Predictions of a model fitted to DFT:

compound, space group, case, functional, remark, result
In4Bi3SbPdAu2, Pmmn, -, ML-DFT-r2SCAN, -, plasma frequency 4.76 eV
Cs8Ce3V2Pb5Se20, I-42d, -, ML-DFT-r2SCAN, -, high-frequency dielectric constant ε∞ (r2SCAN) 7.24
amorphous ZnSrO2 on monolayer MoSe2, -, -, ML-r2SCAN with hybrid band edges, a learned potential made the glass; this method failed a lab check, "conduction band offset (CBO, barrier for electrons) 1.99 eV"
C16H20Ge2OS, P-1, -, ML-r2SCAN+rVV10, -, electron band mass 5.3 mₑ
"C2/c YNbO4(010) on I4/mcm CuAl2(101), fit 2", -, -, ML-r2SCAN+rVV10, this method failed a lab check, interface separation energy 1.00 J/m^2
Ti3Ni3Sb4, I-43d, -, ML-B3LYP, -, total (electronic + ionic) dielectric constant 59.7
nickel (001)/lanthanum gallate (100) stack, -, -, ML-r2SCAN+rVV10 with HSE06 band edges, -, electron barrier height 2.03 eV
amorphous La53Ta29Y18 oxide, -, -, ML-r2SCAN+rVV10, a learned potential made the glass, formation energy relative to the pure elements -3.60 eV/atom
Pd3BeSi4, R-3m, -, ML-DFT-r2SCAN, -, unscreened plasma frequency ωp from the r²SCAN functional 5.41 eV
Im-3m Na(110) on Cc Cu2SnS3(010), -, -, ML-r2SCAN+rVV10 with HSE06 band edges, this method failed a lab check, electron barrier height -0.25 eV
LaGdH2Se2(001), P42/mmc, from the bulk band edges, ML-r2SCAN+rVV10, -, ionization potential (IP) 6.04 eV
film of Nb3Pt (110) [Pm-3n] on titanium dioxide (110) [P42/mnm], -, -, ML-r2SCAN+rVV10, this method failed a lab check, interface separation energy 2.69 J/m^2
BiCu2SbS4, Pm, temperature: 300, ML-DFT-r2SCAN, -, "average lattice thermal conductivity κL at room temperature without isotope scattering (Boltzmann transport equation, r2SCAN) 1.35 W m⁻¹ K⁻¹"
Pd3V2Se8, Pbam, "neutral vacancy on the Se sublattice, in the selenium-rich limit", ML-DFT-r2SCAN, -, energy of formation 1.89 eV
"MgSTe (Te fraction 0.6875)/Hg0.1875Cd0.8125S0.375Se0.625, (110) orientation, at the in-plane lattice constant of InAs", -, -, ML-HSE06 + spin-orbit coupling, this method failed a lab check, CBO (Hg0.1875Cd0.8125S0.375Se0.625 relative to MgS0.3125Te0.6875) -1.58 eV
Mg3BeTa2O9, P-3m1, -, ML-DFT-r2SCAN, -, electron band mass 0.99 mₑ
amorphous As43Hf22Te35, -, -, ML-r2SCAN with HSE06's shift, a learned potential made the glass; this method failed a lab check, predicted Tauc gap energy ET 1.15 eV
Rb3LaBi2S6, C2/m, -, ML-DFT-r2SCAN, -, high-frequency relative permittivity 5.95
NiMoO3, Cmcm, -, ML-DFT-r2SCAN, -, E_f -1.64 eV/atom
Sr3Mo7Pd16Au14, Amm2, -, ML-DFT-PBEsol, -, electron-phonon resistivity at 300 K 64 μΩ cm
monolayer SnO on Ti(0001), -, -, ML-r2SCAN+rVV10 with HSE06 band edges, this method failed a lab check, electron barrier height 1.63 eV
Ca3YCu3Ge3Au6(110), P4/mmm, -, an ML model of the study of adsorption in HSE06 (starting from r2SCAN+rVV10's structures), -, DFT-HSE06 adsorption energy of atomic sulfur -1.80 eV
glassy S0.83Si0.09Ge0.08, -, -, ML-DFT-HSE06, a learned potential made the glass, predicted E_gap (excl. tail states) 3.29 eV
glassy Se0.61Sb0.21Ge0.18, -, -, ML-r2SCAN+D3, a learned potential made the glass, energy of formation (E_form) -0.18 eV/atom